Mn₁₅Ni₄₇BeB [Imm2, No. 44] was studied in ML-r2SCAN, where its ε″ (interband, 3 eV) equals 16.
TiNbPdAl [P4mm, No. 99] was studied in ML-r2SCAN, where its DOS(EF) (with SOC) equals 0.61 per eV per atom.
TiPd₂Mn₂ [C2/m, No. 12] was studied in ML-r2SCAN, where its imaginary part of the dielectric constant at a wavelength of 633 nm equals 23.
Within ML-r2SCAN, Al8Rh2Ir [Cmc21] is found to have a density of states at the Fermi level of 0.27 per eV per atom.